# Approximate values from a learned model for materials that may not exist

[ML-r²SCAN] Cs2PbHf2O6 [I4/mmm], (001) surface, from the bulk band edges: conduction band minimum below the vacuum level = -0.15 eV
[ML-r²SCAN] TiIrGe2 [Pmmn], neutral Ge vacancy: M_tot(with vacancy) − M_tot(pristine) = 0.002 μB